Estimates from a network trained on simulations for materials that may not exist.

When L21 Co2FeAl(110) on cubic Cu3VS4(110) is calculated with ML-r²SCAN+rVV10 (remark: this method failed a lab check), the work of separation per unit area is 1.73 J m⁻². We ran ML-r²SCAN+rVV10 on P63/mmc Sm(0001) on P42/m PdS(110) (remark: this method failed a lab check) and found that its work of separation per unit area is 3.54 J m⁻². When hexagonal samarium(0001) on B2 ErMg(110) is calculated with ML-r²SCAN+rVV10 (remark: this method failed a lab check), the work of separation per unit area is 2.11 J m⁻². When hexagonal dihafnium sulfide (0001) on tetragonal BaNb4O6(001) is calculated with ML-r²SCAN+rVV10 (remark: this method failed a lab check), the work of separation per unit area is 2.62 J m⁻². When cubic calcium oxide (100) on cubic lanthanum hafnate (110) is calculated with ML-r²SCAN+rVV10 (remark: this method failed a lab check), the work of separation per unit area is 0.87 J m⁻². We ran ML-r²SCAN+rVV10 on hexagonal Ta4AlC3(0001) on hexagonal ruthenium(10-10) (remark: this method failed a lab check) and found that its work of separation per unit area is 5.82 J m⁻². When trigonal CaMg2As2(10-11) on hexagonal molybdenum disulfide (0001) is calculated with ML-r²SCAN+rVV10 (remark: this method failed a lab check), the work of separation per unit area is 0.43 J m⁻². When Fm-3m KBr(100) on P-3m1 Sm2O2S(01-11) is calculated with ML-r²SCAN+rVV10 (remark: this method failed a lab check), the work of separation per unit area is 0.37 J m⁻². When cubic magnesium selenide (100) on rhombohedral Bi2Te2Se(0001) is calculated with ML-r²SCAN+rVV10 (remark: this method failed a lab check), the work of separation per unit area is 0.30 J m⁻². We ran ML-r²SCAN+rVV10 on cubic lithium telluride (111) on cubic lithium antimonide (111) (remark: this method failed a lab check) and found that its work of separation per unit area is 0.76 J m⁻². When cubic boron nitride (110) on cubic strontium telluride (100) is calculated with ML-r²SCAN+rVV10 (remark: this method failed a lab check), the work of separation per unit area is 0.39 J m⁻². When Cmcm MgTi2O5(110) on Imma Ca3GeO(121) is calculated with ML-r²SCAN+rVV10 (remark: this method failed a lab check), the work of separation per unit area is 1.23 J m⁻².